Surrogate-model predictions

With ML-estimated r²SCAN+rVV10, we obtain for fcc Al (100) on a cubic ZrRu (111) substrate an interfacial work of separation of 4.36 J m⁻².
Calculations on Fm-3m Cu(111) on I4/mmm Sr4P2O(110) with ML-estimated r²SCAN+rVV10 (remark: this method failed a lab check: work of separation) yield an interfacial work of separation of 0.88 J m⁻².